Estimated by a model fitted to DFT

Fm-3m Au(110) on I-42d AgAlSe2(101) by estimated r²SCAN+rVV10 (remark: this method failed a lab check: work of separation) → work of separation per unit area 1.14 J/m^2
Al (001) coating on WB (112) by estimated r²SCAN+rVV10 (remark: this method has passed no lab check, and failed one on pairs that react) → interface separation energy 3.02 J/m^2
cubic Pb (111) deposited on rhombohedral NaScO2 (0001) by estimated r²SCAN+rVV10 (remark: this method failed a lab check: work of separation) → work of separation per unit area 0.51 J/m^2
cubic Rb2PbCl6 (100) deposited on tetragonal AgTcO4 (001) by estimated r²SCAN+rVV10 → work of separation per unit area 0.24 J/m^2
I4/mcm Hf2Si(101) on R-3m NaYS2(0001) by estimated r²SCAN+rVV10 (remark: this method failed a lab check: work of separation) → work of separation per unit area 0.77 J/m^2
P21212 Pd7Se4(010) on R-3m Ba2NF(01-12) by estimated r²SCAN+rVV10 (remark: this method failed a lab check: work of separation) → work of separation per unit area 1.42 J/m^2
cubic Ni3Si (100) deposited on W (100) (Pm-3n) by estimated r²SCAN+rVV10 → work of separation per unit area 6.15 J/m^2
rhombohedral InBO3 (10-11) deposited on rhombohedral MgPdF6 (01-12) by estimated r²SCAN+rVV10 → work of separation per unit area 0.81 J/m^2
cubic TiRu (100) deposited on cubic ZrMo2 (100) by estimated r²SCAN+rVV10 → work of separation per unit area 4.76 J/m^2
monoclinic Ni3Sn4 (001) deposited on hexagonal LiPd (10-10) by estimated r²SCAN+rVV10 → work of separation per unit area 2.78 J/m^2
tetragonal BaSe3 (100) deposited on cubic SrF2 (111) by estimated r²SCAN+rVV10 → work of separation per unit area 0.4 J/m^2
orthorhombic OsP2 (010) deposited on orthorhombic Cs2S3 (110) by estimated r²SCAN+rVV10 → work of separation per unit area 0.61 J/m^2
cubic HoRh (100) deposited on monoclinic NbAs2 (10-1) by estimated r²SCAN+rVV10 → work of separation per unit area 3.08 J/m^2
Pnma TiSi(210) on Pna21 BeSiN2(010) by estimated r²SCAN+rVV10 (remark: this method failed a lab check: work of separation) → work of separation per unit area 2.01 J/m^2
Bi (0001) coating on TiN (110) by estimated r²SCAN+rVV10 (remark: this method has passed no lab check, and failed one on pairs that react) → interface separation energy 1.02 J/m^2
cubic Nb3Au (110) deposited on rhombohedral TeO3 (01-12) by estimated r²SCAN+rVV10 (remark: this method failed a lab check: work of separation) → work of separation per unit area 7.52 J/m^2